Surrogate-model predictions

fluorite-type CoSi$_{2}$ (#225), sulfur–vacancy pair moving on the silicon sublattice by ML-DFT-r2SCAN -> migration barrier 2.15 eV
monoclinic ordered Hf$_{0.5}$Zr$_{0.5}$O$_{2}$ (#7), silicon–sulfur defect pair (Si$_{O}$–S$_{O}$), ordered arrangement of the alloy atoms by surrogate DFT-HSE06 (remark: shallow levels aren't counted) -> transition level above valence band (+8/+6) 1.21 eV
α-quartz SiO2 (P3221), C on Si's site next to interstitial C by estimated DFT-HSE06 (remark: shallow levels aren't counted) -> transition level below conduction band (-1/-2) 1.78 eV
β-Si3N4 (P63/m), C on Si's site next to Ga on Si's site by ML-estimated DFT-HSE06 (remark: shallow levels aren't counted) -> transition level above valence band (0/-1) 1.24 eV
zircon-type HfSiO$_{4}$ (#141), Ar$_{i}$ diffusion, q=0 by ML-DFT-r2SCAN -> migration barrier 0.17 eV
m-ZrO$_{2}$, fluorine–beryllium defect pair (F$_{O}$–Be$_{Zr}$) by ML-estimated DFT-HSE06 -> binding energy (positive if they attract) (between neutral defects) 4.31 eV
m-HfO$_{2}$, lithium–carbon defect pair (Li$_{i}$–C$_{Hf}$) by surrogate DFT-HSE06 (remark: shallow levels aren't counted) -> transition level above valence band (+2/+1) 0.55 eV
zinc blende GaSb (#216), zinc–oxygen defect pair (Zn$_{Ga}$–O$_{Sb}$) by ML-predicted DFT-HSE06 -> binding energy (positive if they attract) (Fermi level at the conduction band's bottom) 0.1 eV
zinc blende Si$_{0.5}$Ge$_{0.5}$, nitrogen–vacancy defect pair (N$_{i}$–v$_{Si}$), ordered arrangement of the alloy atoms by ML-estimated DFT-HSE06 (remark: shallow levels aren't counted) -> transition level below conduction band (-1/-2) 0.12 eV
θ-Al2O3 (C2/m), Ag on Al's site next to N on O's site by ML-DFT-HSE06 (remark: shallow levels aren't counted) -> transition level above valence band (+1/0) 1.83 eV
diamond cubic Si (#227), oxygen–sodium defect pair (O$_{i}$–Na$_{i}$) by estimated DFT-HSE06 -> binding energy (positive if they attract) (Na_i(+1) + O_i(0) → Na_i–O_i(+1)) 0.35 eV
rutile GeO2 (P42/mnm), Be on Ge's site next to Mg on Ge's site by surrogate DFT-HSE06 (remark: shallow levels aren't counted) -> transition level above valence band (-3/-4) 2.63 eV